# Neural-network predictions for known or invented materials (not first-principles results)

ML-DFT (PBEsol) gives KSn2Ge3 in No. 166 an estimated electronic band gap of 0.0 eV.
ML-r2SCAN+rVV10 gives 2L-Cr3S4 (remark: this method failed a lab check) an energy per unit area required to separate the layers of 0.37 J/m².
ML-r2SCAN+rVV10 with HSE06 band edges predicts that the interface between iridium(111) and scheelite-structured strontium molybdate (112) has an n-type Schottky barrier height of 1.6 eV.
ML-r2SCAN+rVV10 with HSE06 band edges predicts that the cubic ruthenium monosilicide (110)/tin selenide (010) [Cmcm] heterojunction has a valence band offset (film relative to the substrate) of 0.1 eV.
ML-DFT (r2SCAN) predicts that LaFeNiP2 in I-4m2 has a Drude plasma frequency of 2.8 eV.
ML-DFT (r2SCAN) predicts that amorphous Li66K21P13 oxide (remark: a learned potential made the glass) has a DC dielectric constant of 8.
ML-HSE06 on a learned potential's paths predicts that interstitial silver (Ag_{i}) diffusion in ordered AgGa0.5Al0.5Te2 in No. 82 (ion charge: 2, path: the easiest) has a migration energy ΔEm of 0.2 eV.
ML-DFT (r2SCAN) gives Ca3Te4SO16 in P41 a r2SCAN-BTE orientationally averaged lattice thermal conductivity at 300 K in the isotopically pure limit of 1.1 W m⁻¹ K⁻¹.